Machine-learning estimates for possibly hypothetical materials (not calculations):

zinc-blende calcium sulfide, Ca vacancy diffusion, ion charge: 2, path: the easiest / ML-r2SCAN+rVV10 on a learned potential's paths / activation barrier for hopping: 0.8 eV
NbCa2O4Cl [Pbcm, #57], interstitial Ca (Ca_i) diffusion, ion charge: 2, path: the easiest / ML-r2SCAN+rVV10 on a learned potential's paths / activation barrier for hopping: 0.7 eV
ScNbO4 (scandium niobate) [C2/c, #15], Sc vacancy diffusion, ion charge: 3, path: the easiest / ML-HSE06 on a learned potential's paths / activation barrier for hopping: 2.5 eV
lithium beryllium gallium arsenide (LiBeGa4As5) [I-4, #82], Be vacancy diffusion, ion charge: 1, path: the easiest / ML-HSE06 on a learned potential's paths / activation barrier for hopping: 1.8 eV
VGe4 [Pnnm], Ge migration by the vacancy mechanism, path: the easiest / ML-r2SCAN on a learned potential's paths / activation barrier for hopping: 0.3 eV
ZrPtGa [Pnma], Zr migration by the interstitial mechanism, path: the easiest / ML-r2SCAN on a learned potential's paths / activation barrier for hopping: 1.0 eV
Sc-Au compound Sc5Au3 [C2/m, #12], Sc vacancy diffusion, path: the easiest / ML-r2SCAN on a learned potential's paths / activation barrier for hopping: 0.7 eV
ZnO2 (zinc peroxide) [Pa-3, #205], O vacancy diffusion, path: the easiest / ML-r2SCAN on a learned potential's paths / activation barrier for hopping: 1.4 eV
Ag4TeS4 [I4/m, #87], S vacancy diffusion, path: the easiest / ML-r2SCAN+rVV10 on a learned potential's paths / activation barrier for hopping: 0.8 eV
ZnNa2SiSe4 [P4/nbm, #125], Zn vacancy diffusion, ion charge: 1, path: the easiest / ML-r2SCAN+rVV10 on a learned potential's paths / activation barrier for hopping: 0.8 eV
thoreaulite (Ta2SnO6), O vacancy diffusion, ion charge: -2, path: the easiest / ML-HSE06 on a learned potential's paths / activation barrier for hopping: 1.1 eV
Zr-Ta-Co compound ZrTaCo2 [Pmn21, #31], interstitial Ta (Ta_i) diffusion, path: the easiest / ML-r2SCAN on a learned potential's paths / activation barrier for hopping: 0.9 eV
RhSn10Ge4AsO32 [Fmmm], As migration by the vacancy mechanism, charge: 2, path: the easiest / ML-r2SCAN on a learned potential's paths / activation barrier for hopping: 3.3 eV
Cu3Zn5C9N3O3 [Pm-3m, #221], interstitial Cu (Cu_i) diffusion, path: the easiest / ML-r2SCAN on a learned potential's paths / activation barrier for hopping: 0.5 eV
Ti-Cu-Co compound Ti3CuCo [Pm-3m, #221], interstitial Cu (Cu_i) diffusion, path: the easiest / ML-r2SCAN on a learned potential's paths / activation barrier for hopping: 0.3 eV
BaTaNb2O8 [C2/m, #12], interstitial Ba (Ba_i) diffusion, ion charge: 2, path: the easiest / ML-r2SCAN on a learned potential's paths / activation barrier for hopping: 1.8 eV